Surrogate-model predictions for materials that may not exist (not first-principles results).

ML-HSE06 gives a M-DyNbO4(0 1 0) slab (from the bulk band edges) (remark: 4f levels left out) an ionization energy of 8.49 eV.
ML-r2SCAN+rVV10 with HSE06 band edges gives the P4/nmm calcium hydride chloride (001)/Pa-3 SrN2O6(110) heterojunction a VBO (film relative to the substrate) of 2.34 eV.
ML-r2SCAN+rVV10 predicts that NiSn6HgGe3IrOs3 (space group P-1) has a predicted electronic band gap of 0.00 eV.
ML-HSE06 gives K2TiO3 (space group Cmce) an enthalpy of formation of -2.50 eV per atom.
ML-r2SCAN with HSE06 band edges predicts that the nickel/4H-SiC(0001) contact (remark: this method failed a lab check) has a barrier height Φ_Bn of 1.68 eV.
ML-r2SCAN+rVV10 gives the (103) surface of CuIn5 (space group P4/mmm) a work function Φ of 4.08 eV.
ML-r2SCAN predicts that a CaSc2Ta2O9(5 1 1) slab (space group Cmc21) has a surface energy of 1.28 J/m2.
ML-r2SCAN gives the iron germanide/beryllium telluride (001) contact an interface energy per unit area of 1.63 J/m2.